# A fitted model's guesses for possibly hypothetical materials (not calculations)

With ML-r²SCAN+rVV10, we obtain for Ba2AuSb (space group Fm-3m) (at 300 K) a κ_L (isotopically pure) of 0.90 W/(m·K).
Calculations on germanium with a magnesium hafnate overlayer with ML-r²SCAN with hybrid band edges (remark: a learned potential made the glass; this method failed a lab check) yield a conduction band offset ΔE_c (positive if lower in the semiconductor) of 2.82 eV.
With ML-r²SCAN and r²SCAN+rVV10, we obtain for TlSmSe2 (space group R-3m) an ε_∞ of 7.51.
Calculations on vanadium substituting for beryllium in beryllium tungsten nitride (Be₃WN₄) (space group Pmn2₁, orthorhombic) with an ML model of the study of a defect (r²SCAN, against HSE06's band edges) (remark: further charges may be stable) yield a formation energy of the defect with the Fermi level at mid-gap, under growth conditions that favour it of 1.47 eV.
Calculations on Si₀.₄₆Al₀.₂₅Y₀.₂Ti₀.₀₉O₀.₉₆₃N₀.₅₄₂ glass with ML-r2SCAN (remark: a learned potential made the glass) yield an energy of formation per atom of -2.46 eV/atom.
Calculations on Sb₁₅Se₅₆S₂₉ glass with ML-r²SCAN+rVV10 (remark: a learned potential made the glass) yield an elastic modulus of 13.7 GPa.
Calculations on the (102) surface of Ti3W5Ir2 (space group P4/mmm) with ML-r2SCAN yield a work function of 4.35 eV.
With ML-r2SCAN, we obtain for calcium silver tungsten sulfide (CaAg₂WS₄) (space group Pca2₁, orthorhombic) an effective mass of holes of 1.14 m_e.
With ML-r2SCAN, we obtain for C₃₀H₁₈F₄ (space group P1̄, triclinic) (remark: without LO-TO splitting) a maximum zone-center phonon frequency (no LO-TO splitting) of 3211 cm⁻¹.
Calculations on Gd_Zn in trirutile zinc tantalate with ML-r²SCAN with HSE06 band edges (remark: further charges may be stable; 4f levels left out) yield an ε(+1/0) − E_v of 4.09 eV.
With ML-r2SCAN, we obtain for the Ba-Sr-Ca-In compound BaSrCa₂In₄ (space group R3̄m, rhombohedral) a heat of formation of -0.53 eV/atom.
With ML-r²SCAN with hybrid band edges, we obtain for amorphous Sm0.8Si0.2O1.37N0.15 on 4H-SiC (remark: a learned potential made the glass; this method failed a lab check; 4f levels left out) a conduction band offset ΔE_c (positive if lower in the semiconductor) of 0.54 eV.